Properties predicted by machine learning for materials that may not exist (not simulated directly).

[ML-r²SCAN+rVV10 with HSE06 band edges] Cmce Ba2PdF6(100) on P42/mnm MgF2(100): VBO (Ba2PdF6 − MgF2) = 2.5 eV
[ML-HSE06 hybrid DFT] zinc beryllium oxide (ZnBe4O5) in Cmcm, No. 63: estimated energy gap = 6.1 eV
[ML-r²SCAN with HSE06 band edges] MnSi/O-terminated diamond(110) (remark: this method failed a lab check): n-type SBH = 3.2 eV
[ML-r²SCAN+rVV10] V(110) on AlF3(10−10) (rhombohedral trifluoride structure) (remark: this method failed a lab check): interface separation energy = 1.1 J m-2
[ML-r²SCAN+rVV10 with HSE06 band edges] monolayer MoSSe (Se side down) on Ta2Se (remark: this method failed a lab check): n-type SBH = 0.4 eV
[ML-r²SCAN, from the Fermi surface] Ba3Na2Y9Zn6 in Pbcm: mean intraband plasma frequency = 1.3 eV
[ML-r2SCAN meta-GGA] InTlPtPdBa(113) in P4/nmm, No. 129: work function Φ = 3.4 eV
[ML-r²SCAN, quasi-harmonic to first order] yttrium cobalt gold carbide (Y2CoAuC) in P4/mmm, No. 123: mean linear thermal expansion coefficient at 300 K from r2SCAN = 8 ppm/°C
[ML-r2SCAN meta-GGA] LaSr2Si2AsO10 in P-1, No. 2: shear modulus = 46 GPa
[an ML model of a learned potential] amorphous SiAsSe (atomic ratio Si:As:Se = 7:65:28): mass density ρm = 4.2 g/cc
[ML-r2SCAN meta-GGA] SrAl2Ga2Cu9 intermetallic in R3c, No. 161: shear modulus = 46 GPa
[ML-r2SCAN meta-GGA] zirconium phosphide (ZrP2) in Fm-3m, No. 225: αV/3 at 300 K = 9 ppm/°C
[ML-r²SCAN+rVV10] amorphous GaGeSeS (atomic ratio Ga:Ge:Se:S = 24:37:8:31) (remark: a learned potential made the glass): ΔEf = -0.3 eV per atom
[ML-r2SCAN meta-GGA] Ag(Sn) alloy at 700 K: free energy of grain boundary segregation = -0.1 eV
[ML-DFT (PBEsol)] Mn2Mo2C3 in R3m: shear modulus = 170 GPa
[an ML model of a dielectric-dependent hybrid + SOC] interface of β-Al0.25In0.25Ga1.5O3 with β-Ga0.75Al1.25O3, (010) orientation, at the in-plane lattice constant of β-Ga2O3 (remark: this method failed a lab check): VBO (β-Al0.25In0.25Ga1.5O3 − β-Al1.25Ga0.75O3) = 0.1 eV